ML-r²SCAN predicts that CaZnPt₂O₆ (Cmmm, #65) has an average electron effective mass of 1.50 m₀.
ML-r2SCAN+rVV10 with HSE06 band edges predicts that Hᵢ in Bi₂Se₂S (R3m, #160) (Δμ at the growth limit of lowest defect ΔHf) (remark: further charges may be stable) has an energy of defect formation with the Fermi level at the gap centre of 0.73 eV.